- hexagonal B2Ga3O12Ta3 (P-62m): ML-r²SCAN average electron effective mass 0.95 m_e
- triclinic AgCd2Cl8Tl (P-1): ML-r2SCAN+U+rVV10 formation energy -1.07 eV atom⁻¹